Estimates, from a fitted model

Columns: ML-estimated formation energy [eV/atom]; ML-estimated room-temperature thermal conductivity [W/(m K)]; ML-estimated atomic volume [Å³]
CrC2 (space group P6/mmm), 0.28 35.3 8.11
Na12Bi4O13, -1.54 1.94 15.47
ZrTi2, -0.04 16.3 19.58
GeP2, -0.11 13.1 18.50
Cs3Fe2P5H6S12, -0.59 1.17 22.0
La3Co2, -0.12 1.03 26.3
SbBrO, -1.13 1.48 22.5
Ho3AlZnS7 (space group P63), -1.90 1.15 20.6
Mg3SiC3O11, -2.40 3.26 9.91
Gd2Sb (space group P-6m2), -1.02 5.8 28.8
ErCl2.3Br0.7, -2.49 1.33 30.7
Ge2OCl2, -1.07 1.19 23.7
Cs2Sb3V3O13, -2.11 1.58 16.92
BaSr5O6, -3.02 2.91 17.68
Mg0.85Fe0.15O, -2.83 7.5 9.56
CsY5Te8, -1.61 1.08 35.9
Ge0.9894Si0.0306S2, -0.45 3.91 24.5
NiSiO3 (space group P-1), -2.38 6.7 10.34
Zn3O4, -1.50 8.6 11.28
KEu4Mg6H21, -0.46 4.42 12.20
Ru3C (space group Pnma), 0.07 19.1 11.63
Sr0.9Ca0.1O, -3.09 4.49 16.71
Te0.99S0.01, -0.02 1.77 34.1
LuNi4P, -0.67 21.5 12.93